1. Al₂CrF₉ (P3̄m1): ML-r²SCAN+U E_form -3.6 eV per atom
2. Mg₄Au₅Ga₂ (I4/m): ML-r2SCAN E_form -0.4 eV per atom